bismuth oxysulfide (Bi$_2$O$_2$S) (P-3m1), Ge replacing Bi / ML-HSE06 (remark: further charges may be stable) / transition level above valence band (+1/0) 1.24 eV
CsDyS4 (P4/nbm), Br on S's site / ML-HSE06 (remark: further charges may be stable; 4f levels left out) / transition level above valence band (+1/0) 0.53 eV
Cs$_2$NaScF$_6$ (Fm-3m), Nd replacing Na / ML-r2SCAN with HSE06 band edges (remark: further charges may be stable; 4f levels left out) / transition level above valence band (+1/0) 7.78 eV
AgGaCdSiSe4 (I-4, No. 82), In replacing Cd (In_Cd) / ML-r2SCAN with HSE06 band edges (remark: further charges may be stable) / transition level above valence band (+1/0) 0.92 eV
BiGaTeO$_6$ (P312), Sn replacing Bi / ML-HSE06 (remark: further charges may be stable) / transition level above valence band (+1/0) 1.79 eV
Ba(ClO$_3$)$_2$·H$_2$O (C2/c), F replacing O / ML-HSE06 (remark: further charges may be stable) / transition level above valence band (+1/0) 3.02 eV
Sr$_3$NiOs$_2$O$_9$ (P-3m1), H interstitial / ML-r2SCAN with HSE06 band edges (remark: further charges may be stable) / transition level above valence band (+1/0) 2.04 eV
AgIn$_2$PSe$_2$ (I-4m2), Sn replacing In / ML-r2SCAN+rVV10 with HSE06 band edges (remark: further charges may be stable) / transition level above valence band (+1/0) 0.85 eV
Sc$_2$SnS$_5$ (Pbam), Sn self-interstitial / ML-HSE06 (remark: further charges may be stable) / transition level above valence band (+1/0) 1.06 eV
HgZn2S3 (Cc), interstitial H / ML-HSE06 (remark: further charges may be stable) / transition level above valence band (+1/0) 2.05 eV
cadmium telluromolybdate (CdMoTeO$_6$) (P-42$_1$m), H interstitial / ML-HSE06 (remark: further charges may be stable) / transition level above valence band (+1/0) 3.00 eV
KCa$_2$C$_4$N$_7$ (C2/c), Ca self-interstitial / ML-r2SCAN with HSE06 band edges (remark: further charges may be stable) / transition level above valence band (+1/0) 3.37 eV
Sr3In2W3N9 (R3), In vacancy / ML-r2SCAN with HSE06 band edges (remark: further charges may be stable) / transition level above valence band (+1/0) 0.57 eV
BaNaSb (P63/mmc), Si on Sb's site / ML-HSE06 (remark: further charges may be stable) / transition level above valence band (+1/0) 0.08 eV
Mg2P2Se6 (R-3), F on Se's site / ML-HSE06 (remark: further charges may be stable) / transition level above valence band (+1/0) 0.66 eV
ordered W$_{1.5}$Mo$_{0.5}$S$_7$ (P3m1), W antisite on the S site / ML-HSE06 (remark: further charges may be stable) / transition level above valence band (+1/0) 0.84 eV
LuCuB$_5$O$_{10}$ (Ibam), B antisite on the Lu site / ML-r2SCAN with HSE06 band edges (remark: further charges may be stable) / transition level above valence band (+1/0) 0.96 eV
TiO2 (I41/amd), interstitial H / ML-HSE06 (remark: further charges may be stable) / transition level above valence band (+1/0) 3.68 eV
AlGa3As4 (P-43m), interstitial As / ML-r2SCAN with HSE06 band edges (remark: further charges may be stable) / transition level above valence band (+1/0) 0.82 eV
CaSc$_2$Zr$_6$C$_4$O$_8$ (P-3m1), Cl replacing O / ML-r2SCAN with HSE06 band edges (remark: further charges may be stable) / transition level above valence band (+1/0) 1.06 eV
KNaPdTe$_2$ (Cmc2$_1$), Te antisite on the Pd site / ML-r2SCAN+rVV10 with HSE06 band edges (remark: further charges may be stable) / transition level above valence band (+1/0) 0.37 eV
BaGe$_2$P$_2$ (P4$_2$mc), Se replacing P / ML-HSE06 (remark: further charges may be stable) / transition level above valence band (+1/0) 1.22 eV
MgCd2Te3 (Cc), Te on Cd's site / ML-r2SCAN+rVV10 with HSE06 band edges (remark: further charges may be stable) / transition level above valence band (+1/0) 0.62 eV
Li$_2$Np$_6$Be$_2$NiPtO$_{21}$ (P1), Li self-interstitial / ML-r2SCAN with HSE06 band edges (remark: further charges may be stable) / transition level above valence band (+1/0) 2.01 eV
SbO(AsO$_4$) (P2$_1$2$_1$2$_1$), Ge replacing Sb / ML-HSE06 (remark: further charges may be stable) / transition level above valence band (+1/0) 0.84 eV
silver nitrate (AgNO$_3$) (R3c), Sr replacing Ag / ML-r2SCAN with HSE06 band edges (remark: further charges may be stable) / transition level above valence band (+1/0) 2.97 eV
LiBO2 (Pna21), O vacancy / ML-r2SCAN with HSE06 band edges (remark: further charges may be stable) / transition level above valence band (+1/0) 4.24 eV
ordered Mg$_{0.4}$Zn$_{0.6}$Se$_{0.2}$S$_{0.8}$ (I-4m2), Sc replacing Mg / ML-DD-RSH-CAM (remark: further charges may be stable) / transition level above valence band (+1/0) 3.60 eV
InGeSe (R-3m), F replacing Se / ML-DD-RSH-CAM (remark: further charges may be stable) / transition level above valence band (+1/0) 0.82 eV
cadmium diarsenide (CdAs$_2$) (I4$_1$22), Mo replacing As / ML-HSE06 (remark: further charges may be stable) / transition level above valence band (+1/0) 0.62 eV
AgCd$_2$InS$_4$ (I-42m), Sr replacing Ag / ML-HSE06 (remark: further charges may be stable) / transition level above valence band (+1/0) 1.74 eV
Be8Se7S (F-43m), interstitial S / ML-HSE06 (remark: further charges may be stable) / transition level above valence band (+1/0) 0.32 eV